# Machine-learning estimates for real and hypothetical materials (not calculations)

compound	space group	method	electron-phonon resistivity at 300 K [micro-ohm cm]
MgAu2Ni	Fm-3m	ML-DFT-r2SCAN	7.2
Cr3C2H	P-42_1m	ML-DFT-r2SCAN	39.1
Sr6NiCu	P-31c	ML-DFT-r2SCAN	50
Sr2LaPt	P4/nmm	ML-DFT-r2SCAN	36.3
BaRh2Te2	I4/mmm	ML-DFT-r2SCAN	71
Fe5B2P	I4/mcm	ML-DFT-r2SCAN	49
NaLi19MgSc	Cm	ML-DFT-r2SCAN	20.3
Mn2Au3Si	P63/mmc	ML-DFT-r2SCAN	32.1
Ga8Cu5Sn2	P2/m	ML-DFT-r2SCAN	15.8
ZrPt9In2	P4/mmm	ML-DFT-r2SCAN	27.0
Zr4Pd5	I4/mmm	ML-DFT-PBEsol	36.3
TaCoSi2	Pbam	ML-DFT-r2SCAN	53